Estimated by a model fitted to DFT

- ScPt(110)/PdSb2(100) interface: ML-estimated r2SCAN+rVV10 work of separation per unit area 1.99 J/m^2
- TaN(11-20) (P-6m2)/SnO2(110) interface: ML-estimated r2SCAN+rVV10 (remark: this method failed a lab check: work of separation) work of separation per unit area 2.68 J/m^2
- AuZn(100)/YCu5(10-10) interface: ML-estimated r2SCAN+rVV10 work of separation per unit area 3.05 J/m^2
- ScRh3(110)/AuZn(100) interface: ML-estimated r2SCAN+rVV10 work of separation per unit area 3.81 J/m^2
- V3Sb(100)/CaMgC2O6(10-14) interface: ML-estimated r2SCAN+rVV10 (remark: this method failed a lab check: work of separation) work of separation per unit area 1.11 J/m^2
- Pd3S(111)/HfS2(0001) interface: ML-estimated r2SCAN+rVV10 (remark: this method failed a lab check: work of separation) work of separation per unit area 1.09 J/m^2
- CrN(100)/SnF4(001) interface: ML-estimated r2SCAN+rVV10 work of separation per unit area 1.22 J/m^2
- Pt2B(10-10)/NiTe2(0001) interface: ML-estimated r2SCAN+rVV10 work of separation per unit area 1.49 J/m^2
- MgS(100)/LaSF(001) interface: ML-estimated r2SCAN+rVV10 work of separation per unit area 0.35 J/m^2
- Cmcm SrSn(010) on P63/mmc RhTe(10-10): ML-estimated r2SCAN+rVV10 work of separation per unit area 1 J/m^2
- I4/m Ti4O5(100) on I41/a BaMoO4(101): ML-estimated r2SCAN+rVV10 (remark: this method failed a lab check: work of separation) work of separation per unit area 1.38 J/m^2
- AgMg(110) bonded to MoC(10−10): ML-estimated r2SCAN+rVV10 (remark: this method has passed no lab check, and failed one on pairs that react) interface separation energy 2.64 J/m^2
- Pm-3m MgAu(111) on P-4m2 Si3Ge(110) [diamond structure (100)]: ML-estimated r2SCAN+rVV10 (remark: this method failed a lab check: work of separation) work of separation per unit area 2.14 J/m^2
- tetragonal YSi2(001)/KAlF4(001) interface: ML-estimated r2SCAN+rVV10 (remark: this method failed a lab check: work of separation) work of separation per unit area 0.2 J/m^2
- I41md NbP(001) on Fm-3m VN(100): ML-estimated r2SCAN+rVV10 work of separation per unit area 3.21 J/m^2
- TaGe2(10-10)/Rh2S3(010) interface: ML-estimated r2SCAN+rVV10 (remark: this method failed a lab check: work of separation) work of separation per unit area 2.45 J/m^2